Estimates, from a fitted model

Table. ML-estimated Debye characteristic temperature [K].
Re0.7Mo0.3 is 357
YPd2.25S0.75 is 243
Co2Sr is 237
CdNaP is 287
Te0.5W0.5O2 is 268
Zr0.8Lu0.2IrSb is 279
SrCu2As1.7Sb0.3 is 229
NiInAs2F15 is 241